Machine-learning estimates, not calculations

C in Fd$\bar{3}$m, no. 227, defect pair of an interstitial vanadium atom and an interstitial O atom; ML-estimated HSE06; pair binding energy for $\mathrm{O_{i}}^{0}$ + $\mathrm{vanadium_{i}}^{+}$ -> ($\mathrm{O_{i}}$-$\mathrm{vanadium_{i}}$)$^{+}$ (isolated defects minus complex): 2.31 eV
ZrO2 in P42/nmc, vanadium migration by the interstitial mechanism, tetragonal, charge +1; ML-predicted r²SCAN; migration barrier: 2.06 eV
ferroelectric orthorhombic HfO2, first-neighbour pair formed by the Ta-on-Hf substitution and interstitial C; estimated HSE06 (remark: shallow levels aren't counted); position of the -1/-2 level above the VBM: 5 eV
4H-SiC, complex of As in place of one C atom and B at a C site; surrogate HSE06; pair binding energy at total charge +1: 0.36 eV
β-Ga2O3, complex of B in place of one Ga atom and a Zn atom occupying a Ga site; surrogate HSE06 (remark: shallow levels aren't counted); thermodynamic +1/0 level above the valence band: 0.77 eV
Si-I, F_Si substitutional defect directly beside the Si_i defect; ML-HSE06; defect-pair binding energy for F_Si(+1) + Si_i(0) → F_Si–Si_i(+1): 4.2 eV
HfZrO4 in Pc, interstitial Ca diffusion, ordered ferroelectric, charge +2; ML-predicted r2SCAN; migration barrier: 2.12 eV
Al2O3 in C2/m, chromium migration by the interstitial mechanism, θ-phase, charge +2; ML-HSE06; migration barrier: 0.81 eV
rutile SnO2, 0 state of Si atom at an interstitial site; ML-estimated r2SCAN; hopping barrier for long-range diffusion: 0.89 eV
diamond-cubic Ge in Fd-3m, first-neighbour pair formed by interstitial Fe and a single Se atom replacing Ge; ML-estimated HSE06; binding energy (positive if they attract) (between neutral defects): 0.21 eV
AlN in P63mc, +2 state of Mn in interstitial configuration, wurtzite; ML-r2SCAN; migration barrier: 1.82 eV
crystalline InGaZnO4, with Ga and Zn ordered in rows, nearest-neighbor pair of Y replacing an In atom and substitutional Mg on the Ga sublattice; ML-estimated HSE06; energy gain upon Mg_Ga(0) + Y_In(0) → Mg_Ga–Y_In(0): 0.07 eV
WS2 in P63/mmc, interstitial Ta atom in charge state 0, bulk 2H; ML-predicted HSE06; rate-limiting migration barrier: 1.6 eV
alpha-GaN, Hf_Ga-H_i complex; ML-predicted HSE06 (remark: shallow levels aren't counted); transition level above valence band (+2/0): 2.1 eV
α-quartz SiO2, first-neighbour pair formed by an interstitial Li atom and one O atom in an interstitial position; ML-predicted HSE06; charge-neutral pair binding energy: 4.97 eV
Si2N2O in Cmc21, interstitial beryllium atom neighboring an interstitial vanadium atom; ML-predicted HSE06 (remark: shallow levels aren't counted); (−/0) acceptor level above the valence band: 5.32 eV
bixbyite In2O3 in Ia-3, nearest-neighbor pair of zinc in place of one indium atom and a strontium atom occupying an indium site; ML-HSE06; charge-conserving binding energy for Sr_In(0) + Zn_In(0) → Sr_In–Zn_In(0): 1.11 eV
zinc-blende GaAs in F-43m, extra Fe atom between lattice sites directly beside the Al_Ga substitutional defect; surrogate HSE06; binding energy of the neutral pair: 0.08 eV
hexagonal La2O3, Pd_i^0; estimated HSE06; migration barrier: 0.71 eV